Surrogate-model predictions

{"compound": "orthorhombic Nb2C(011) on top of tetragonal Ti2N(210)", "method": "surrogate r²SCAN+rVV10", "work of separation [J/m²]": 3.73}
{"compound": "P-3m1 BaMg2Sb2(0001) on C2/m As2Te3(001)", "method": "surrogate r²SCAN+rVV10", "work of separation [J/m²]": 0.46}